Surrogate-model predictions for real and hypothetical materials (not calculations)

According to ML-HSE06, C_As in As4Ba2Sr (No. 43) (remark: further charges may be stable) has an E(-1/0) - E_VBM of 1.1 eV. According to ML-HSE06, S_O in CuNb3O8 (No. 14) (remark: further charges may be stable) has an E(-1/0) - E_VBM of 1.1 eV. At the ML-HSE06 level, C_S in CuS2Sc (No. 156) (remark: further charges may be stable) shows an E(-1/0) - E_VBM of 0.3 eV. At the ML-r²SCAN+rVV10 with HSE06 band edges level, Al on Ge's site in GeS2 (P21/c) (remark: further charges may be stable) shows an E(-1/0) - E_VBM of 0.9 eV. At the ML-r²SCAN+rVV10 with HSE06 band edges level, S_Cl in Cl3GeRb (No. 11) (remark: further charges may be stable) shows an E(-1/0) - E_VBM of 1.5 eV. At the ML-HSE06 level, Mg on Dy's site in Dy3CuGeS7 (P63) (remark: further charges may be stable; 4f levels left out) shows an E(-1/0) - E_VBM of 0.5 eV. According to ML-HSE06, O_S in S3SnZr (No. 62) (remark: further charges may be stable) has an E(-1/0) - E_VBM of 1.8 eV. According to ML-DD-RSH-CAM, Ga_Hf in ordered Hf0.5Ti0.5O2 (No. 2) (remark: further charges may be stable) has an E(-1/0) - E_VBM of 1.7 eV. According to ML-HSE06, S vacancy in Sr3PbS4 (R-3m) (remark: further charges may be stable) has an E(-1/0) - E_VBM of 2.9 eV. At the ML-HSE06 level, N_Se in Se2Si (No. 14) (remark: further charges may be stable) shows an E(-1/0) - E_VBM of 0.8 eV. At the ML-DD-RSH-CAM level, interstitial H in CaSb2O6 (P-31m) (remark: further charges may be stable) shows an E(-1/0) - E_VBM of 6.4 eV. According to ML-DD-RSH-CAM, Ge_i in GeS (No. 160) (remark: further charges may be stable) has an E(-1/0) - E_VBM of 0.6 eV. At the ML-HSE06 level, Ge on O's site in SBr2O6 (Fd-3) (remark: further charges may be stable) shows an E(-1/0) - E_VBM of 2.5 eV. At the ML-HSE06 level, Li on Zn's site in Zn2GeSiN4 (Pmn21) (remark: further charges may be stable) shows an E(-1/0) - E_VBM of 0.5 eV. At the ML-r²SCAN with HSE06 band edges level, Hf_Ho in HoLiS2 (No. 166) (remark: further charges may be stable; 4f levels left out) shows an E(-1/0) - E_VBM of 3.0 eV. According to ML-HSE06, N_O in KO3Ta (No. 2) (remark: further charges may be stable) has an E(-1/0) - E_VBM of 2.1 eV. According to ML-DD-RSH-CAM, Fe on Hf's site in Hf3GeO8 (P-43m) (remark: further charges may be stable) has an E(-1/0) - E_VBM of 1.4 eV. At the ML-DD-RSH-CAM level, Si on O's site in CdY2TiO6 (R3) (remark: further charges may be stable) shows an E(-1/0) - E_VBM of 4.4 eV. According to ML-r²SCAN with HSE06 band edges, V_S in Li2S4SiZn (No. 31) (remark: further charges may be stable) has an E(-1/0) - E_VBM of 3.6 eV. At the ML-r²SCAN with HSE06 band edges level, Te_Se in Cu2GeS2Se (No. 44) (remark: further charges may be stable) shows an E(-1/0) - E_VBM of 0.9 eV. At the ML-r²SCAN with HSE06 band edges level, W_Nb in KLaNaNbO5 (No. 129) (remark: further charges may be stable) shows an E(-1/0) - E_VBM of 4.9 eV. At the ML-r²SCAN+rVV10 with HSE06 band edges level, Al_Zn in ordered Mg0.5Zn0.5Te (No. 50) (remark: further charges may be stable) shows an E(-1/0) - E_VBM of 2.4 eV. At the ML-r²SCAN with HSE06 band edges level, interstitial V in ScVO2(SO3)2 (P21/c) (remark: further charges may be stable) shows an E(-1/0) - E_VBM of 3.1 eV. At the ML-r²SCAN+rVV10 with HSE06 band edges level, V on W's site in W3Te2Se4 (P-6m2) (remark: further charges may be stable) shows an E(-1/0) - E_VBM of 0.2 eV.